Estimates, from a fitted model

Columns: ML-estimated volume per atom [Å³]; ML-estimated highest phonon frequency [cm⁻¹]
H14C6Ge3Cl2O6 11.5 2945
CuH8SeO8 (P2_1/c) 9.2 3118
Li2As2Mo3O15 12.4 1032
K2Fe2Al2O7 15.1 862
InCo2Ge2 15.1 312
RbLiCdS2 (I4/mmm) 24 359
Ba3Ga2Si4O14 14.1 1063
As2MoSeO9 13.8 1009
AgCuF3 12.4 484
CsH2P2BiO8 14.1 1983
Ca0.9Cd0.1FeF5 14.1 632
La6V2Ni2O9 15.0 565
MnSb4S7 (C2/m) 23 332
Sr3NiH9Br2O4 13.3 2741
Sm4Ge4SrCo2 23 240
SmYO3 14.5 615